Calculated results with some random noise added

approximate DFT-HSE06 run on 4H-SiC in #186, nearest-neighbor C_i–Al_Si pair finished: binding energy of the complex for Al_Si^{-1} + C_i^{0} ⇌ (Al_Si-C_i)^{-1} (positive means attraction) = 0.62 eV
approximate DFT-HSE06 run on diamond cubic Si, nearest-neighbor P_Si–Au_Si pair finished: binding energy of the complex for Au_Si^{0} + P_Si^{+1} ⇌ (Au_Si-P_Si)^{+1} (positive means attraction) = 0.52 eV